Within ML-r2SCAN, TaPd2Ga in Pmmn is found to have a total solar absorptance of an opaque surface of 45.4 %. Within ML-r2SCAN, CaCoSb4Au in I-4m2 is found to have a total solar absorptance of an opaque surface of 40.9 %.